- CaZrRh4 (F-43m, no. 216): ML-r2SCAN formation enthalpy -0.58 eV atom⁻¹
- ZnBe3Se4 (R3m), interstitial Se: ML-HSE06 (remark: further charges may be stable) trap level Et − Ev (+/0) 0.26 eV
- largely disordered Zr3Ag/a-ZrO2 interface, interfacial oxygen 7 nm⁻²: ML-r2SCAN (remark: a learned potential made the glass) unrelaxed interfacial separation energy per unit area 3.69 J m-2
- Zr (P63/mmc, no. 194), dilute Pt solute: ML-r2SCAN heat of solution ΔH_sol from the pure element -1.28 eV
- junction between SrxCa1−xTiO3 (x = 0.5) and AgTaO3, (001) orientation, at the in-plane lattice constant of NdGaO3: an ML model of a dielectric-dependent hybrid with spin–orbit coupling (remark: this method failed a lab check) valence band discontinuity ΔEv (positive if higher in Sr0.5Ca0.5TiO3) -0.53 eV
- CsAgS (P4/nmm): ML-QSGW predicted electronic band gap 3.02 eV
- Hf6Ti3VIn5N5 (C2/c, no. 15): ML-r2SCAN unscreened plasma frequency 2.41 eV
- Sc6Ga4Co9Ni2 (Pbam, no. 55): ML-revTPSS predicted electronic band gap 0.00 eV
- In(001)/1L InSe contact: ML-r2SCAN+rVV10 with HSE06 band edges (remark: this method failed a lab check) electron injection barrier 0.14 eV
- RhSn4P4 (P1, no. 1): ML-r2SCAN predicted electronic band gap 0.00 eV
- TaS2/1L WSi2N4 contact: ML-r2SCAN+rVV10 unrelaxed separation energy per unit area 0.33 J m-2
- a-Al2O3–Y2O3–SiO2–Sc2O3 (67.9 mol% Al2O3, 10.1 mol% Y2O3, 16.5 mol% SiO2, 5.5 mol% Sc2O3): an ML model of a learned potential specific mass 3.22 g/cm^3
- Ag2MnSnS4 (I-42m, no. 121): ML-r2SCAN and PBEsol+U optical dielectric constant 7.67
- junction between BaSnxGe1−xO3 (x = 0.5) and SrTiO3, (001) orientation, at the in-plane lattice constant of AgNbO3: an ML model of a dielectric-dependent hybrid with spin–orbit coupling (remark: this method failed a lab check) valence band discontinuity ΔEv (positive if higher in BaSn0.5Ge0.5O3) -0.45 eV
- DyIn10Pd4Au2 (C2/m), (001) surface: an ML model of the study of adsorption in HSE06 (starting from r2SCAN's structures) ΔE_ads(CO) at the HSE06 level -0.65 eV
- Li2ScIO6 (R3, no. 146), Zr dopant on a Sc site: ML-r2SCAN with HSE06 band edges (remark: further charges may be stable) trap level Et − Ev (+/0) 3.61 eV